* Ba2TiO4 in I4/mmm: ML-r2SCAN+U max. phonon frequency 682 cm-1
* AlBa₈Pd₂Pt in Cmcm: ML-DFT-r2SCAN reflectivity for light of wavelength 550 nm 48 %
* AgP₂Pd₅ in Immm: ML-DFT-r2SCAN interband ε2 at 1.25 eV 27
* Al₁₈Ba₂Ca₃La in Cm: ML-DFT-r2SCAN interband ε2 at 1.5 eV 35